Properties predicted by machine learning for materials that may not exist.

ML-r2SCAN+rVV10 run on a-Sn–Ge–As–Se (8 at.% Sn, 32 at.% Ge, 26 at.% As and 34 at.% Se) (remark: a learned potential made the glass) finished: density (d) = 4.98 g/cm³
ML-r2SCAN+rVV10 run on amorphous Si9Ge3Se88 (remark: a learned potential made the glass) finished: density (d) = 3.97 g/cm³
ML-r2SCAN run on Ti2WZn [P4/mmm] finished: electrical resistivity at 300 K = 28.8 μΩ·cm
ML-r2SCAN run on Ba4Nb4O18Ti2Y [Pm] finished: intraband plasma frequency = 2.32 eV